compound  symmetry  system  method  remark  VBM depth below vacuum [eV]
hexagonal BaTiO3  P63/mmc  (11-20) surface, from the bulk band edges  ML-HSE06 hybrid DFT  -  6.70
triclinic La2AlWN5  P-1  (010) surface, from the bulk band edges  ML-HSE06 hybrid DFT  -  5.42
Zr(HPO4)2  I41cd  (112) surface, from the bulk band edges  ML-r2SCAN meta-GGA  -  8.63
monoclinic AgNbO3  C2/m  (31-1) surface, from the bulk band edges  ML-HSE06 hybrid DFT  -  7.40
rhombohedral Ga2(SeO4)3  R-3  (10-14) surface, from the bulk band edges  ML-r2SCAN meta-GGA  -  8.87
monoclinic Mg3MnO4  C2/m  (001) surface, from the bulk band edges  ML-r2SCAN+U+rVV10  -  4.04
monoclinic Tm(H2AsO2)3  C2/m  (100) surface, from the bulk band edges  ML-r2SCAN+rVV10  4f levels left out  6.22
orthorhombic Cs2CrO4  Pnma  (100) surface, from the bulk band edges  ML-r2SCAN meta-GGA  -  5.98